Predictions of a model fitted to DFT for materials that may not exist (not simulated directly)

Crystal, Symmetry, Method, Longitudinal elastic wave velocity (v_l) [km s⁻¹]
In₃LuMn₆Sn₃Zn₆, "R-3m, rhombohedral", ML-r2SCAN, 3.89